Learned estimates of DFT results for possibly hypothetical materials (not calculations):

We ran ML-r2SCAN on intermetallic SnMnIr$_4$Ga$_2$ (P4/mmm) and found that its elastic modulus c$_{44}$ is 105.6 GPa.